BaCdI4 (R-3m)
functional: ML-r²SCAN+rVV10
hole mass: 1.69 m_e

Pd(100)/CaH₂(100) stack
functional: ML-r²SCAN+rVV10
remark: this method failed a lab check
work of separation: 2.47 J/m²

F-43m ZnS(110) on Fd-3m C(100)
functional: ML-r²SCAN+rVV10 with HSE06 band edges
valence offset (film less substrate): -1.05 eV

CaCd2O3 (P1)
functional: ML-r2SCAN
static dielectric constant: 12.1